Machine-learning estimates, not calculations

{"formula": "P63/mmc YCuO2(10-10) on F-43m BAs(111)B", "xc": "ML-r2SCAN+rVV10", "work of separation [J/m²]": 0.89}